Estimates, from a fitted model

# ML-estimated volume per atom [Å³ per atom]
CaH10Br10O | 20.8
Tb3Sn4Li | 25.0
Tm2S2O | 18.73
HoIn2 | 25.0
Li6PS5Br (Cc) | 18.78
K2BSO4F3 | 14.65
InKCs2Cl6 | 31.9
orthorhombic S2MoO8 (Pbam) | 14.34
B3Cs6HoO9 | 19.95
AuPdPr | 21.2
NiRe3La5S16 | 20.9
Se5SnSb2 | 27.1
Ba2AsI | 41.4
Bi2GaRbSe4 | 29.9
N2H8CuF4 | 8.13
Ca2H0.06Na0.94IO6 | 12.75